CsNa₂BS₃ (space group Pnma)
functional: ML-DFT-r2SCAN
predicted hydrostatic deformation potential of the lowest direct gap (dE/d ln V): 0.3 eV

Mg₅Sn₂Si₂ (space group Cmce)
functional: ML-DFT-r2SCAN
smallest principal value of unscreened ħω_p: 2.1 eV

LaTi₅CoSiIr (space group Pmmm)
functional: ML-DFT-r2SCAN
imaginary dielectric function ε2 (interband only) at 0.5 eV: 61

F-43m BeS(100) on R-3m B(10-11)
functional: ML-r²SCAN+rVV10 with HSE06 band edges
Ec(BeS) - Ec(B): -0.3 eV